We used a machine-learned model to estimate what the named method would give for every value below; these are not calculations or measurements. Some random noise has been added.

Going by ML-hybrid DFT (HSE06), the Eb (neutral defects, energy released on pairing) for W on Ge's site next to interstitial Pd in zinc-blende SiGe (F-43m, an ordered alloy) should be 1.4 eV.
Q: What is the ML-hybrid DFT (HSE06) trap binding energy (last interstitial only, all species neutral, positive if trapped) for an extra Cu atom between lattice sites held at a vacancy decorated with one C on adjacent substitutional sites in diamond cubic Si (#227)? A: about 4.24 eV.
Note on a Pt–H defect pair (Pt(Ge)–H(i)) in α-Ge: E_bind for neutral pair from neutral constituents (positive means attraction) with ML-hybrid DFT (HSE06) is 1.7 eV.
[ML-hybrid DFT (HSE06)] The binding energy (positive if they attract) (between neutral defects) for Bi on Si's site next to interstitial Hf in zinc-blende SiGe (F-43m, an ordered alloy) is 0.30 eV.
Estimated binding energy of the added interstitial for elemental silicon containing interstitial N attached to the vacancy-centred AlV cluster (remark: all defects neutral) (ML-hybrid DFT (HSE06)): about 3.8 eV.
Turning to the Te2NV complex in silicon (Si), the ML-hybrid DFT (HSE06) cluster binding energy (isolated neutral vacancy and dopants minus the neutral cluster) amounts to 8.28 eV.
Result for a complex of interstitial titanium and tin at a substitutional site (Tiᵢ–Sn_Si) in Si-I, ML-hybrid DFT (HSE06) level, binding energy (positive if they attract) (between neutral defects): about 0.4 eV.
We consider the Na_i defect bound to a complex of one vacancy and three Ga on adjoining lattice sites in diamond cubic Si (Fd-3m), for which the ML-hybrid DFT (HSE06) attachment energy (one extra neutral interstitial joining a neutral cluster, positive if bound) is about 2.53 eV.
The value we adopt for the ML-hybrid DFT (HSE06) pair binding energy (neutral defects, energy released on pairing) of Au on Si's site next to interstitial Zr in diamond cubic Si (Fd-3m) is 2.1 eV.
With exchange and correlation described by ML-hybrid DFT (HSE06), the complex binding energy (positive if bound) for neutral pair from neutral constituents for the W_{Ge}-W_{Ge} associate in diamond-cubic Ge (Fd-3m, #227) is 1.4 eV.
In the ML-hybrid DFT (HSE06) description of a complex of a Ba dopant on a Ge site and a vanadium dopant on a Si site in zinc-blende SiGe (atomically ordered alloy), the pairing energy (neutral pair from neutral constituents, positive = bound) is about 3.1 eV.
For the binding energy E_b for neutral defects (isolated defects minus complex) for the Zr interstitial neighboring a C-on-Si substitution (Zrᵢ–C(Si)) in zinc blende Si₀.₅Ge₀.₅ (long-range-ordered alloy), the ML-hybrid DFT (HSE06) value is 0.8 eV.
If you need the pairing energy for neutral pair from neutral constituents (isolated defects minus complex) for Li on a lattice site adjacent to Be on a lattice site in Ge (germanium), ML-hybrid DFT (HSE06) gives 0.8 eV.
The predicted interstitial-to-cluster binding energy for the complex formed when the Ti_i defect joins the vacancy-dopant cluster ZnV in Si (remark: all defects neutral), using ML-hybrid DFT (HSE06), is 3.00 eV.
Using ML-hybrid DFT (HSE06), we find that the attachment energy (one extra neutral interstitial joining a neutral cluster, positive if bound) for the SeV complex in diamond-cubic germanium (Fd-3m, cubic) after capturing one Cr atom in an interstitial position is 2.92 eV.
Applied to a substitutional Bi dopant complexed with interstitial Zn (Bi_Ge–Znᵢ) in diamond-cubic Ge (No. 227), ML-hybrid DFT (HSE06) gives the pairing energy (positive if bound) for neutral pair from neutral constituents as 0.3 eV.
